A fitted model's guesses.

Ba2Cu2HfS5 (C2/m)
functional: ML-HSE06
electronic dielectric constant: 6.44

C21H16N2 (P-1)
functional: ML-r²SCAN
r2SCAN electronic dielectric constant: 3.24

Sr3V2O8 (R-3m)
functional: ML-r2SCANh
electronic dielectric constant: 3.47

Mg6Zr2Sc2Pd2O17 (P2/c)
functional: ML-r²SCAN
electronic dielectric constant: 4.51

RbNaHfTe3 (Cmcm)
functional: ML-r²SCAN
r2SCAN electronic dielectric constant: 7.19

Cs2O7Pu2Sr (C2/c)
functional: ML-r2SCANh
electronic dielectric constant: 3.97

Bi2Cs3NbO12V2 (C2/c)
functional: ML-r²SCAN
electronic dielectric constant: 3.77

Ga3Rh5O12 (C2/c)
functional: ML-r2SCANh
electronic dielectric constant: 6.02

O3SbSc (R-3)
functional: ML-r²SCAN
r2SCAN electronic dielectric constant: 4.10

BaBeO5Te (Pmn2_1)
functional: ML-HSE06
electronic dielectric constant: 3.27

F2HfO8TiV2 (C2/m)
functional: ML-r²SCAN
electronic dielectric constant: 4.28

lithium orthoarsenate (I-43m)
functional: ML-r²SCAN
r2SCAN electronic dielectric constant: 2.87

zinc tungsten oxide (P-1)
functional: ML-r²SCAN
electronic dielectric constant: 3.62

Ag6Mg5O6Se7Sn3Te (P1)
functional: ML-r²SCAN
r2SCAN electronic dielectric constant: 6.30

Ca2O3 (Cmcm)
functional: ML-HSE06
electronic dielectric constant: 3.28

B2CdO7PtSr (P-1)
functional: ML-HSE06
electronic dielectric constant: 3.81

CsScTe3Zn (Cmcm)
functional: ML-r2SCAN and r2SCAN+rVV10
electronic dielectric constant: 6.97

ordered Cd0.8Mg0.2Se (R3m)
functional: ML-r²SCAN
electronic dielectric constant: 5.90

Ba3C4Ge2Se7Te2 (P6_3)
functional: ML-r²SCAN
r2SCAN electronic dielectric constant: 5.98

Mg2O4S (Fd-3m)
functional: ML-r²SCAN
r2SCAN electronic dielectric constant: 2.88

Bi2Fe3O6Y (P1)
functional: ML-r2SCANh
electronic dielectric constant: 7.76

O9Sb3Y (P1)
functional: ML-r²SCAN
electronic dielectric constant: 3.98

P6Se18Sr4 (P2_1/c)
functional: ML-r²SCAN
r2SCAN electronic dielectric constant: 6.07

Al2CaO7Sm2 (I4/mmm)
functional: ML-r²SCAN
electronic dielectric constant: 3.96